Estimates for ideal, clean interfaces

Task: estimate the estimated r2SCAN+rVV10 result for cubic Rb₂SnCl₆(111) deposited on β-Zr₂N₂S(0001).
Answer: work of interfacial separation 0.38 J/m²

Task: estimate the estimated r2SCAN+rVV10 result for P63/mmc Cd(10-10) on Cmce Bi2TeO6(110) (remark: this method failed a lab check: work of separation).
Answer: work of interfacial separation 1.54 J/m²

Task: estimate the estimated r2SCAN+rVV10 result for F-43m InP(111)B on R-3m RbDyS2(0001).
Answer: work of interfacial separation 0.48 J/m²

Task: estimate the estimated r2SCAN+rVV10 result for hexagonal NbB₂(0001) deposited on cubic TiN(100).
Answer: work of interfacial separation 3.07 J/m²

Q: What does estimated r2SCAN+rVV10 give for fcc Ni(100) deposited on cubic NiMnSb(110)?
A: The work of interfacial separation is 3.45 J/m².

Task: estimate the estimated r2SCAN+rVV10 result for cubic YPd₃(111) deposited on cubic V₃Ge(111).
Answer: work of interfacial separation 3.3 J/m²

Task: estimate the estimated r2SCAN+rVV10 result for tetragonal MoSi₂(001) deposited on cubic K₂SiF₆(110) (remark: this method failed a lab check: work of separation).
Answer: work of interfacial separation 0.35 J/m²

Task: estimate the estimated r2SCAN+rVV10 result for ε-GaSe(0001) deposited on β-BaO₂H₂(001).
Answer: work of interfacial separation 0.29 J/m²

Q: What does estimated r2SCAN+rVV10 give for α2-Ti₃Al(0001) deposited on orthorhombic FeP₂(001) (remark: this method failed a lab check: work of separation)?
A: The work of interfacial separation is 4.63 J/m².

Q: What does estimated r2SCAN+rVV10 give for rutile RuO₂(100) deposited on orthorhombic Y₃TaO₇(100) (remark: this method failed a lab check: work of separation)?
A: The work of interfacial separation is 1.14 J/m².

Task: estimate the estimated r2SCAN+rVV10 result for bcc Na(110) deposited on antiperovskite Ti₃AlN(110).
Answer: work of interfacial separation 1.11 J/m²

Q: What does estimated r2SCAN+rVV10 give for orthorhombic CuTe(001) deposited on bcc W(110)?
A: The work of interfacial separation is 1.76 J/m².

Q: What does estimated r2SCAN+rVV10 give for orthorhombic MoP₂(010) deposited on orthorhombic Nb₂C(201)?
A: The work of interfacial separation is 3.68 J/m².

Task: estimate the estimated r2SCAN+rVV10 result for L12 NbIr₃(110) deposited on C15 ZrW₂(110).
Answer: work of interfacial separation 6.87 J/m²

Q: What does estimated r2SCAN+rVV10 give for hexagonal Yb₃Si₅(101̄1) deposited on trigonal SiTe₂(101̄0)?
A: The work of interfacial separation is 1.67 J/m².

Q: What does estimated r2SCAN+rVV10 give for hexagonal NbSi₂(0001) deposited on CsCl-type NdHg(111)?
A: The work of interfacial separation is 2.49 J/m².

Q: What does estimated r2SCAN+rVV10 give for cubic CoSi₂(110) deposited on cubic Pd₁₆S₇(110)?
A: The work of interfacial separation is 3.08 J/m².

Task: estimate the estimated r2SCAN+rVV10 result for Pm-3m ScPt3(110) on Fm-3m Cu(111).
Answer: work of interfacial separation 3.71 J/m²

Task: estimate the estimated r2SCAN+rVV10 result for orthorhombic W₂C(010) deposited on tetragonal Ba₄Sb₂O(101) (remark: this method failed a lab check: work of separation).
Answer: work of interfacial separation 1.82 J/m²

Q: What does estimated r2SCAN+rVV10 give for Cmcm ZrSi2(021) on Pm-3m ErMg(110)?
A: The work of interfacial separation is 2.8 J/m².

Task: estimate the estimated r2SCAN+rVV10 result for 1T-PtTe₂(0001) deposited on rhombohedral RbSmO₂(101̄1) (remark: this method failed a lab check: work of separation).
Answer: work of interfacial separation 0.32 J/m²

Task: estimate the estimated r2SCAN+rVV10 result for tetragonal Sn(100) deposited on zircon-type HfSiO₄(110) (remark: this method failed a lab check: work of separation).
Answer: work of interfacial separation 0.36 J/m²

Task: estimate the estimated r2SCAN+rVV10 result for hexagonal TaSi₂(101̄1) deposited on bcc Ta(111).
Answer: work of interfacial separation 5.06 J/m²

Q: What does estimated r2SCAN+rVV10 give for Cmcm Fe3Al2Si4(001) on C2 Ni5Ge3(110)?
A: The work of interfacial separation is 3.65 J/m².

Task: estimate the estimated r2SCAN+rVV10 result for fcc Ni(110) deposited on tetragonal XeF₂(101) (remark: this method failed a lab check: work of separation).
Answer: work of interfacial separation 2.58 J/m²

Task: estimate the estimated r2SCAN+rVV10 result for tetragonal MnAl(001) deposited on cubic Si(111) (remark: this method failed a lab check: work of separation).
Answer: work of interfacial separation 3.34 J/m²

Task: estimate the estimated r2SCAN+rVV10 result for bcc Ta(100) deposited on orthorhombic YSi(111).
Answer: work of interfacial separation 2.86 J/m²

Task: estimate the estimated r2SCAN+rVV10 result for tetragonal CoSn₂(110) deposited on cubic SrHg(100).
Answer: work of interfacial separation 1.97 J/m²

Q: What does estimated r2SCAN+rVV10 give for I41/amd Sn(101) on P63/mmc V2AlC(10-10)?
A: The work of interfacial separation is 1.82 J/m².

Task: estimate the estimated r2SCAN+rVV10 result for Fm-3m PbSe(100) on Fm-3m BaS(100).
Answer: work of interfacial separation 0.81 J/m²

Q: What does estimated r2SCAN+rVV10 give for cubic Ir(111) deposited on tetragonal Si₃Ge(112) [diamond structure (110)] (remark: this method failed a lab check: work of separation)?
A: The work of interfacial separation is 4.27 J/m².

Task: estimate the estimated r2SCAN+rVV10 result for fcc Au(100) deposited on tetragonal Fe₂B(001).
Answer: work of interfacial separation 3.28 J/m²